These calculated values have been blurred a little, so none is exact

HfO2 (space group Pca21), Sc on Hf's site next to Si on Hf's site
functional: approximate HSE06 hybrid DFT
association energy (isolated defects minus complex) for (Sc$_{\mathrm{Hf}}$-Si$_{\mathrm{Hf}}$)′′ from Sc$_{\mathrm{Hf}}$′ + Si$_{\mathrm{Hf}}$′: -0.02 eV

4H-SiC, N$_{\mathrm{C}}$-F$_{\mathrm{C}}$ complex
functional: approximate HSE06 hybrid DFT
association energy (isolated defects minus complex) for (F$_{\mathrm{C}}$-N$_{\mathrm{C}}$)$^{••}$ from F$_{\mathrm{C}}^{•}$ + N$_{\mathrm{C}}^{•}$: -0.1 eV